A fitted model's guesses for materials that may not exist

| crystal | space group | functional | result |
|---|---|---|---|
| U2CSb2 | P-3m1 | ML-r²SCAN+rVV10 | cohesive energy with spin-orbit coupling 5.3 eV/atom |
| B14H6PdBr2O4 | Cm | ML-r²SCAN+rVV10 | volume 12 Å³/atom |
| TiOSe | P21/m | ML-r²SCAN+rVV10 | hole density of states mass 1.1 m_e |
| ScAg4Ir3S8 | R-3m | ML-r²SCAN+rVV10 | mean sound speed 2.0 km/s |